Calculated results with some random noise added

Crystal & Space group & System & Functional & Remark & Result \\
\hline
Al2O3 (aluminium oxide) & R-3c & oxygen-vacancy-assisted migration of oxygen-site fluorine, corundum, q=+1 & approximate r2SCAN & At the highest saddle the closed shell isn't the lowest electronic state & E_mig for 3D diffusion 4.61 eV \\
monoclinic gallia & - & F(O)–In(Ga) & approximate HSE06 & - & binding energy (neutral pair from neutral constituents, energy cost of separating the pair) 0.02 eV \\
zinc-blende cadmium(II) telluride & F-43m & Ag(Cd)–V(Cd) & approximate HSE06 & Ag_Cd–v_Cd can rearrange into a lower defect & binding energy (E_F at the VBM, energy cost of separating the pair) 0.21 eV \\
monoclinic hafnium dioxide & P2_1/c & Ba(Hf)–Sn(Hf) & approximate HSE06 & - & (-1/-2) CTL above the VBM 2.03 eV \\
hexagonal La2O3 & P-3m1 & N on O's site next to Sr on La's site & approximate HSE06 & the host may rearrange around N_O–Sr_La(+4); N_O–Sr_La(+4) may not be converged & (+4/+3) CTL above the VBM 1.27 eV \\
4H-SiC & P63mc & Ga on Si's site next to a vacancy of C & approximate HSE06 & - & binding energy (E_F at the CBM, energy cost of separating the pair) 0.13 eV \\
diamond-cubic germanium & - & Ga(Ge)–S(Ge) & approximate HSE06 & - & binding energy (neutral pair from neutral constituents, energy cost of separating the pair) 1.23 eV \\
anatase titania & - & Nb(Ti)–Y(Ti) & approximate HSE06 & - & (+1/0) CTL above the VBM 1.13 eV \\
GaN (gallium(III) nitride) & P6_3mc & interstitial cobalt diffusion, wurtzite, q=+1, unpaired electrons: 2 & approximate r2SCAN & - & migration barrier within the (0 0 1) plane 1.15 eV \\
GeO2 & P42/mnm & W migration by the interstitial mechanism, rutile, charge +3, unpaired electrons: 1 & approximate r2SCAN & - & migration barrier height along [0 0 1] 2.59 eV \\
YF3 (yttrium trifluoride) & Pnma & interstitial silver diffusion, orthorhombic, q=+1 & approximate HSE06 & - & migration barrier height along [0 1 0] 0.54 eV \\
zircon-type hafnium orthosilicate & - & Si(Hf)–V(Hf) & approximate HSE06 & the host may rearrange around Si_Hf–v_Hf(+1) & (+1/0) CTL above the VBM 0.75 eV \\